Compound, Symmetry, Theory, Remark, Result
CrO6PtTi, P-31c, ML-r²SCAN+rVV10, -, E_f -1.99 eV/atom
junction between InAs and Ga0.25Al0.75Sb (substrate: AlSb(001)), -, ML-HSE06 + spin-orbit coupling, this method failed a lab check, conduction-band edge of the second layer above that of the first layer 1.44 eV